{"compound": "Fm-3m HgF2(110) on F-43m BeTe(110)", "method": "ML-r²SCAN+rVV10 with HSE06 band edges", "valence band step from BeTe to HgF2 [eV]": -2.4}
{"compound": "BaBi2Ta2O9", "space_group": "Cmc21", "system": "(010) surface", "method": "ML-r²SCAN+rVV10", "surface energy γ [J m-2]": 1.1}